{"formula": "Hf4Zr2Co3Sb (1 0 -1) surface", "sg": "#2", "xc": "ML-r²SCAN", "E_vac − EF [eV]": 3.62}
{"formula": "NiSb–InGaAs2(110) interface", "xc": "ML-r2SCAN with HSE06 band edges", "remark": "this method failed a lab check", "n-type Schottky barrier height [eV]": 0.01}
{"formula": "YTaZr2N4 (11-23) surface", "sg": "#160", "xc": "ML-r²SCAN", "surface energy per unit area [J m-2]": 1.71}
{"formula": "amorphous silicon zirconium indium oxynitride (Si0.71Zr0.2In0.09O0.434N1.014)", "xc": "ML-r²SCAN", "remark": "a learned potential made the glass", "static dielectric constant": 12.2}